compound, space group, functional, ρ(300 K) [micro-ohm cm]
tetragonal Al9 Si5 Ti8 Y12, P42/mmc, ML-r2SCAN, 197
tetragonal Al1 Mg2 Ti2 Zn1, P4/nbm, ML-r2SCAN, 37.0
Sc4Ga4IrRh3, P-62m, ML-PBEsol+SOC, 60
tetragonal Au2 Mg1 Nb2 Sn1 Zr3, I4/mmm, ML-r2SCAN, 41.2